Compound  Theory  Remark  Work of adhesion [J/m^2]
bilayer Nb2Pd3S5  ML-r²SCAN+rVV10  this method failed a lab check  0.39
AcAgP2Se6 in bilayer form  ML-r²SCAN+rVV10  this method failed a lab check  0.26
In2Si4O11 in bilayer form  ML-r²SCAN+rVV10  this method failed a lab check  0.31
bilayer MnAgP2S6  ML-r²SCAN+rVV10  this method failed a lab check  0.25
NbSnTe4 in bilayer form  ML-r²SCAN+rVV10  this method failed a lab check  0.35
LaI2 in bilayer form  ML-r²SCAN+rVV10  this method failed a lab check  0.21
TaFeSe3 in bilayer form  ML-r²SCAN+rVV10  this method failed a lab check  0.31
bilayer Hf5As2Te4  ML-r²SCAN+rVV10  this method failed a lab check  0.38
VPS3 in bilayer form  ML-r²SCAN+rVV10  this method failed a lab check  0.26
ZrTe2 in bilayer form  ML-r²SCAN+rVV10  this method failed a lab check  0.32
RbSbCl6 in bilayer form  ML-r²SCAN+rVV10  this method failed a lab check  0.21
Ca2O in bilayer form  ML-r²SCAN+rVV10  this method failed a lab check  0.44
bilayer BiV2O5(OH)  ML-r²SCAN+rVV10  this method failed a lab check  0.60
bilayer MoF3  ML-r²SCAN+rVV10  this method failed a lab check  0.30
NiI2 in bilayer form  ML-r²SCAN+rVV10  this method failed a lab check  0.23
SnCe2Se4 in bilayer form  ML-r²SCAN+rVV10  this method failed a lab check  0.33